# Machine-learning estimates for real and hypothetical materials

With ML-r2SCAN+U, we obtain for Pu3CaSr2F18 [Pm, #6] a hole eff. mass of 33 mₑ.
With ML-r2SCAN with HSE06's shift, we obtain for amorphous Al46B27Mg14Si13 oxynitride with 13% N (remark: a learned potential made the glass; this method failed a lab check) an estimated Tauc gap of 5.7 eV.
With ML-HSE06, we obtain for ScNbO4 [Cmcm] an estimated band gap of 5.0 eV.
Calculations on ThCa2S4 [Cmmm, #65] with ML-r2SCAN yield a bulk modulus K of 44 GPa.
Calculations on TiAmO3Cl(20-1) [C2/m, #12] with ML-r2SCAN yield an E_surf of 0.5 J/m2.
With ML-PBEsol, we obtain for VSi2BS4 [P-4m2] a room-temperature resistivity of 36 μΩ·cm.
With ML-r2SCAN, we obtain for the Ni4B3/GaP(001) interface an energy per unit interface area of 1.2 J/m2.
Calculations on GaSb(401) [C2/m, #12] with ML-RPBE yield a work function of 4.3 eV.
Calculations on NiAl(110) on MgGa2O4(001) (spinel structure) with ML-r2SCAN+rVV10 with HSE06 band edges yield an electron injection barrier of 1.3 eV.
Calculations on HfZr2Mn9 [P3m1] with ML-r2SCAN yield a plasma energy of 1.1 eV.
With ML-r2SCAN, we obtain for Ta7PbO19 [C2, #5] (remark: without LO-TO splitting) a highest-frequency Γ mode without LO–TO splitting of 954 cm^-1.
Calculations on non-crystalline Zn0.67W0.17Si0.16O1.5 with ML-r2SCAN with HSE06's shift (remark: a learned potential made the glass; this method failed a lab check) yield an estimated Tauc gap of 3.9 eV.
With ML-r2SCAN with HSE06 band edges, we obtain for the Ca_{Nd} defect in MoNdO4Br [P-1, #2] (optimal growth conditions for forming the defect) (remark: further charges may be stable) a formation energy ΔE_f with the Fermi level at the center of the bandgap of 1.1 eV.
Calculations on amorphous As92Zr8 oxynitride with 72% N with ML-r2SCAN+rVV10 (remark: a learned potential made the glass) yield a tensile modulus of 77 GPa.
With ML-HSE06, we obtain for the Cr_{Hf} defect in HfSe2 [P-3m1, #164] (remark: further charges may be stable) a (0/-1) level relative to the valence band maximum of 0.1 eV.
With ML-r2SCAN, we obtain for a dilute Pt impurity in face-centered cubic Rh a heat of solution ΔH_sol from the pure element of -0.1 eV.